Machine-learning estimates, not calculations

compound & theory & remark & work of separation W$_{sep}$ [J/m²] \\
\hline
hexagonal Tc(0001) with an orthorhombic PtSi(011) overlayer & ML-predicted r2SCAN+rVV10 & - & 3.4 \\
cubic NbRh$_3$(111) with a trigonal HfTe$_2$(0001) overlayer & ML-predicted r2SCAN+rVV10 & - & 1.5 \\
rhombohedral RbLuO$_2$(0001) with an orthorhombic Nb$_2$C(100) overlayer & ML-predicted r2SCAN+rVV10 & this method failed a lab check: work of separation & 0.3 \\
cubic Li$_2$O(111) with a rhombohedral InF$_3$(01$\bar{1}$2) overlayer & ML-predicted r2SCAN+rVV10 & - & 0.5 \\